Estimates, from a fitted model

# ML-estimated bulk modulus B [GPa]; ML-estimated Debye temperature Θ_D [K]; ML-estimated highest phonon frequency [cm⁻¹]; ML-estimated total thermal conductivity [W/(m K)]
CrGa2: 90, 330, 250, 12
AlFeSi: 146, 620, 470, 14
N6Y: 50, 370, 2300, 4.6
Eu2Cu2SiO7: 140, 410, 830, 4.1
Ga12KRu4: 96, 310, 300, 5.8
V2As: 161, 430, 340, 10
SrYbSn4N7 (P63mc): 142, 430, 730, 6.9
ClORu: 43.8, 270, 650, 10
Ca2Cu2NiO2S2: 77, 300, 590, 2.4
manganese monochloride: 25.6, 230, 260, 2.7
ZrTe0.63Se0.27: 92, 280, 230, 5.0
HoSe3Sm: 69, 230, 210, 1.1
BaCa5O6 (C2/m): 104, 520, 450, 5.0
Bi4Cs2Ga8IrO21: 83, 310, 860, 1.6
SnC2: 170, 550, 940, 100
CoNiReTi: 230, 350, 280, 21